Machine-learning estimates, not calculations

We ran ML-HSE06 on the first-neighbour pair formed by a single N interstitial and a single F interstitial in baddeleyite-type HfO2 (remark: shallow levels aren't counted) and found that its 0/-2 ionization level above the VBM is 2.96 eV.